Surrogate-model predictions for real and hypothetical materials (not first-principles results):

Calculations on the (102) surface plane of SrLiAg<sub>2</sub>Pd<sub>2</sub>F<sub>11</sub> (I-42m, no. 121) with ML-r2SCAN yield an ionization energy of 6.62 eV. With ML-RPBE, we obtain for the (001) surface plane of NbCr<sub>4</sub>Ga<sub>3</sub>Ge<sub>6</sub> (I4/mmm, no. 139) an energy of hydrogen adsorption with the revised Perdew–Burke–Ernzerhof (RPBE) functional of 0.01 eV.